| Compound | Theory | Remark | Unrelaxed interfacial separation energy per unit area [J/m2] |
|---|---|---|---|
| crystalline MoZrC2/a-ZrO2 interface | ML-r2SCAN | a learned potential made the glass | 1.95 |